Estimates, from a fitted model

<!-- FeS3Tb ML-estimated bulk modulus K: 61 GPa -->
CdHoO3 is described by an ML-estimated high-frequency dielectric constant of 4.18.
Right, the ML-estimated heat conductivity of Ga0.98Al0.02N is 98 W/m·K.
Answer: the room-temperature ML-estimated average atomic volume of As6K4Mg2Sn3 is 29.0 Å³.